Properties predicted by machine learning (not simulated directly):

crystal; functional; valence offset (film less substrate) [eV]
P63mc AlN(10-10) on I-42d CuGaS2(101); ML-r²SCAN+rVV10 with HSE06 band edges; -1.57